Surrogate-model predictions

* 3C-SiC (F-43m), substitutional O on the C sublattice next to an extra, interstitial Mn atom: ML-HSE06 complex binding energy, O_C(0) + Mn_i(0) → O_C–Mn_i(0) 1.64 eV
* monoclinic HfO2 (P21/c), one H atom in an interstitial position in the first coordination shell of P occupying one O site: ML-estimated HSE06 stabilization energy of the pair in P_O(-1) + H_i(+1) → P_O–H_i(0) 1.1 eV
* monoclinic ZrO2 (P21/c), Te replacing an O atom beside Hf replacing a Zr atom: ML-estimated HSE06 binding energy at E_F = the host's own trapped hole's level 0.14 eV
* α-Al2O3, Ag_Al-La_Al pair: estimated HSE06 (remark: shallow levels aren't counted) (0/-1) level measured from the valence band maximum 1.63 eV
* Ga2O3 (C2/m), vacancy-mediated Cd diffusion, β-phase, on Ga's site, paired with a vacancy of Ga, charge -4: estimated r2SCAN migration barrier 1.97 eV
* wurtzite AlN, interstitial Co with In occupying one Al site as its nearest neighbour: surrogate HSE06 binding energy of the pair in charge state -1 0.47 eV